These calculated values have been blurred a little, so none is exact

We ran approximate HSE on C on O's site next to Y on Hf's site in HfO2 (Pca21) and found that its pair binding energy for (C_O-Y_Hf)′′′ formed from C_O′′ + Y_Hf′ (positive if bound) is -0.69 eV.